compound	space group	functional	lowest plasmon [eV]
PdBa4Hf	No. 123	ML-r²SCAN	7.2
Ca16Zn5Ga2As3	Pmn21	ML-r²SCAN	11.3
AlVGa3Ir2Au6	No. 65	ML-r²SCAN	14.1
MgIn5Cu2Ge10Te20	No. 5	ML-r2SCAN+rVV10	16.1
La2Ir4RaP3	No. 115	ML-r²SCAN	14.2
PdPt2Ge2	No. 166	ML-r²SCAN	17.8
Nb4GeB2O	No. 187	ML-r²SCAN	20.3
Hf3Mg3Sc6Pd4Au2	R-3m	ML-r²SCAN	12.5